compound & space group & case & functional & result \\
\hline
Tb3Ru3InGa8 & Pm-3m & (110) surface & ML-r²SCAN & surface energy 1.4 J/m2 \\
Tm3Al5O12 & C2221 & - & ML-r2SCANh & electronic permittivity 3.4 \\